These calculated values have been blurred a little, so none is exact

## cubic yttrium(III) oxide, complex of N incorporated on the O sublattice and N incorporated on the O sublattice
approximate HSE06 results
remark: N_O–N_O(+4) may not be converged; the host may rearrange around N_O–N_O(+4)
(4+/3+) CTL below the CBM: 4.73 eV

## o-hafnium dioxide in Pca21, complex of C incorporated on the O sublattice and a missing O atom
approximate HSE06 results
(3+/2+) CTL below the CBM: 3.19 eV

## zinc-blende boron arsenide, complex of Si incorporated on the As sublattice and H in an interstitial position
approximate HSE06 results
(0/2-) CTL below the CBM: 0.02 eV

## 4H-silicon carbide, complex of Ge incorporated on the Si sublattice and O incorporated on the C sublattice
approximate HSE06 results
donor ionization energy (+/0): 1.04 eV

## sinoite (disilicon dinitride oxide), missing O atom
approximate HSE06 results
(0/-) CTL below the CBM: 0.96 eV